# Neural-network predictions for materials that may not exist (not simulated directly)

With ML-r²SCAN with hybrid band edges, we obtain for an a-Sn0.9Zr0.1O2/GaN gate stack (remark: a learned potential made the glass; this method failed a lab check) an electron barrier height of -0.98 eV.

Calculations on an a-Sc0.7Ta0.3O1.8/SiGe gate stack with ML-r²SCAN with hybrid band edges (remark: a learned potential made the glass; this method failed a lab check) yield an electron barrier height of 1.68 eV.

Calculations on an a-Pr0.6Ti0.4O1.7/4H-SiC gate stack with ML-r²SCAN with hybrid band edges (remark: a learned potential made the glass; this method failed a lab check; 4f levels left out) yield an electron barrier height of 0.05 eV.

Calculations on an a-Hf0.7Sr0.3O1.7/single-layer WSe2 gate stack with ML-r²SCAN with hybrid band edges (remark: a learned potential made the glass; this method failed a lab check) yield an electron barrier height of 2.54 eV.

With ML-r²SCAN with hybrid band edges, we obtain for an a-Mg0.8Ba0.2O/In2AsP gate stack (remark: a learned potential made the glass; this method failed a lab check) an electron barrier height of 2.58 eV.

With ML-r²SCAN with hybrid band edges, we obtain for an a-AlO0.91N0.39/single-layer WSe2 gate stack (remark: a learned potential made the glass; this method failed a lab check) an electron barrier height of 1.14 eV.

Calculations on an a-Al0.9B0.1N/4H-SiC gate stack with ML-r²SCAN with hybrid band edges (remark: a learned potential made the glass; this method failed a lab check) yield an electron barrier height of 0.43 eV.

Calculations on an a-Zr0.7La0.3O1.85/GaSb gate stack with ML-r²SCAN with hybrid band edges (remark: a learned potential made the glass; this method failed a lab check) yield an electron barrier height of 2.00 eV.